To the reader: each result here is what a machine-learned model estimates the named functional would give, not a calculation or measurement. Some random noise has been added.

Estimated r2SCAN+rVV10 relaxed separation work for Sb(0001) on WO2(111) (tugarinovite structure) with a sheet density of 1.1e15 O atoms per cm² where the two meet (remark: this method has passed no lab check, and failed one on pairs that react): 0.3 J/m2.
The pair stabilization energy (energy saved by combining two neutral defects into a neutral complex) obtained with estimated HSE06 for wurtzite GaN with Ta at an interstitial site sitting right next to S at a site normally held by N is 0.0 eV.
Evaluating the relaxed work of separation (impurity left on the energetically preferred surface) for CuZn(110) bonded to Zr-ended Zr2SnC(0001) (211 MAX structure) with 8.2e14 atoms/cm² of P in between (remark: not checked against measurements) with estimated r2SCAN gives 1.92 J/m².
We consider an extra Cr atom between lattice sites immediately neighbouring interstitial vanadium in tetragonal SrTiO3 (remark: all defects neutral), for which the estimated HSE06 pair binding energy is 2.5 eV.
The value we adopt for the estimated r2SCAN interface segregation energy (lowest-energy interface site minus semiconductor bulk site) of the N interstitial at the buried interface of In (body-centred tetragonal)-covered Si(110) (remark: an idealized interface) is -1.7 eV.
[estimated HSE06] The defect-defect binding energy for interstitial Cu in the first coordination shell of Si at a site normally held by O in rutile TiO2 (remark: all defects neutral) is 1.21 eV.
Within estimated HSE06, the association energy (energy released on pairing, with all species neutral) for a single Sn atom replacing Hf with substitutional W on the Hf site as its nearest neighbour in HfSiO4 comes to about 0.82 eV.
The estimated r2SCAN best-site segregation energy (interface minus semiconductor interior) for interstitial Zn at the plane of contact between ErSi and Si(110) (remark: an idealized interface) is -1.4 eV.
Turning to the 1NN complex of F on the Si sublattice with the Fe interstitial in SiGe, ordered as zinc blende (the real alloy is random) (remark: all defects neutral), the estimated HSE06 defect-pair binding energy amounts to 2.1 eV.
